Within ML-r2SCAN, the a-SiO2/a-HfO2 heterostructure with a ternary oxide interlayer of 50 cation% Cs and 50 cation% V at a cation sheet density of 3.6×10¹⁴ cm⁻² (remark: a learned potential made the glass; this method failed a lab check; the HfO2 is largely crystalline) is found to have a threshold shift of -1.273 V.
Ge/Al0.8125Ga0.1875P0.875Sb0.125 on Si(001) was studied in ML-HSE06 + SOC (remark: this method failed a lab check), where its electron barrier from the first layer into the second equals -0.36 eV.
V on Mg's site in Mg2PN3 [Cmc21] was studied in ML-HSE06 (remark: further charges may be stable), where its transition level above valence band (+1/0) equals 2.40 eV.
Within ML-r2SCAN, Sr2Hf3Si2O12(151) surface [Cmmm, no. 65] is found to have a surface energy of 1.34 J/m².
Within ML-r2SCAN+rVV10 with HSE06 band edges, CsCl-type SmRh (110) on a monoclinic As2Se3 (010) substrate, fit 2 (remark: this method failed a lab check; 4f levels left out) is found to have an electron barrier of 1.02 eV.
Within ML-r2SCAN, YNi2Si2 [I4/mmm, no. 139] is found to have a plasma frequency of 5.10 eV.
Ba6Ca3Si8Sn4P18 [P-1] was studied in ML-r2SCAN, where its electronic permittivity by r2SCAN equals 9.4.
Within an ML model of the study of a defect (r2SCAN+rVV10, against HSE06's band edges), a Bi-on-S substitution in LiZn2GaS4 [I-42m, no. 121] (remark: further charges may be stable) is found to have a defect's formation energy in mid-gap, under the growth that favours it of 2.25 eV.
Within ML-r2SCAN, MoZnIr6 [P-6m2, no. 187] is found to have a plasma frequency of 4.66 eV.
Within ML-r2SCAN, LiRh3Ir4(100) surface [I4/mmm, no. 139] is found to have a surface energy of 2.43 J/m².
SnWO4 [Pna21] was studied in ML-r2SCANh, where its static permittivity equals 47.9.
LaZn3 [Pm-3m] was studied in ML-r2SCAN, where its resistivity at 300 K equals 42.3 μΩ cm.
Zn3Fe16Te12S6(100) surface [P1, no. 1] was studied in ML-RPBE, where its adsorption energy of H by RPBE equals 0.12 eV.
Within ML-r2SCAN, In4Sn5PtRh5 [Pm, no. 6] is found to have a plasma frequency of 4.17 eV.
Within ML-r2SCAN+U and HSE06, CuFeO2 [P63/mmc, no. 194] is found to have a static permittivity of 13.6.
Within ML-r2SCAN, Ca2InScO5 [Cmc21, no. 36] is found to have an electronic permittivity of 3.99.